Machine-learning estimates (not calculations).

Crystal; Space group; Theory; Estimated bandgap [eV]
Fr2SiH6; P-3m1; ML-HSE06; 3.23
BaNiO3; R32; ML-HSE06; 2.82
TlNi2GeO3(AsO4); R-3; ML-HSE06; 4.26
MgZn2Si2Sb2; R-3m; ML-HSE06+D3; 0.00
SrCaBN2I; R3m; ML-HSE06; 3.89
Sr2YMnO5; Cm; ML-HSE06; 3.02
C4H4O2; P21; ML-HSE06; 4.83
In3Al2F9; R-3c; ML-HSE06; 4.51
Pd5F; C2/m; ML-HSE06; 0.00
Cs3Ag2GaS4; P21/c; ML-HSE06; 3.26
Mg3Ti2Ta2N8; C2/m; ML-HSE06; 1.40
Sr2Si; Pnma; ML-HSE06; 0.75